Task: estimate the ML-r2SCAN meta-GGA result for Co₂SrBa₂ (space group P4/mbm, tetragonal).
Answer: wavelength (dip in reflectance) 545 nm

Task: estimate the ML-r2SCAN meta-GGA result for Ag₁₈TaMg₁₅Ba₃ (space group Cmmm, orthorhombic).
Answer: wavelength (dip in reflectance) 560 nm

Task: estimate the ML-r2SCAN meta-GGA result for Nb₅SiAs₂ (space group I4/mcm, tetragonal).
Answer: wavelength (dip in reflectance) 442 nm

Task: estimate the ML-r2SCAN meta-GGA result for Ga₃Ba₂Ge (space group Pmm2, orthorhombic).
Answer: wavelength (dip in reflectance) 497 nm

Q: What does ML-r2SCAN meta-GGA give for TiPt5Ge (space group P4/mmm)?
A: The wavelength (dip in reflectance) is 556 nm.

Task: estimate the ML-r2SCAN meta-GGA result for Ir₂YGe₂ (space group I4/mmm, tetragonal).
Answer: wavelength (dip in reflectance) 455 nm

Task: estimate the ML-r2SCAN meta-GGA result for PtNiCo₂Si₄ (space group Amm2, orthorhombic).
Answer: wavelength (dip in reflectance) 557 nm

Q: What does ML-r2SCAN meta-GGA give for ZnFe3CuNi5Pt4 (space group P4mm)?
A: The wavelength (dip in reflectance) is 594 nm.

Q: What does ML-r2SCAN meta-GGA give for UGeTe (space group I4/mmm, tetragonal)?
A: The wavelength (dip in reflectance) is 539 nm.

Task: estimate the ML-r2SCAN meta-GGA result for Au₄RhNi₉Sc₄Y₆ (space group R3m, rhombohedral).
Answer: wavelength (dip in reflectance) 467 nm

Q: What does ML-r2SCAN meta-GGA give for In₅Au₂Mg₅ (space group C2/m, monoclinic)?
A: The wavelength (dip in reflectance) is 595 nm.

Q: What does ML-r2SCAN meta-GGA give for LaZr4S6 (space group Cmcm)?
A: The wavelength (dip in reflectance) is 413 nm.

Task: estimate the ML-r2SCAN meta-GGA result for CeThBe4Ge4 (space group P4/mmm).
Answer: wavelength (dip in reflectance) 489 nm

Task: estimate the ML-r²SCAN+rVV10 result for Ce₃La₆Te₇As₂S₃ (space group Pmn2₁, orthorhombic).
Answer: wavelength (dip in reflectance) 596 nm

Task: estimate the ML-r2SCAN meta-GGA result for ZnPd₂Ba (space group Cmcm, orthorhombic).
Answer: wavelength (dip in reflectance) 492 nm

Task: estimate the ML-r2SCAN meta-GGA result for CoRu₃Zr₄ (space group I4/mmm, tetragonal).
Answer: wavelength (dip in reflectance) 488 nm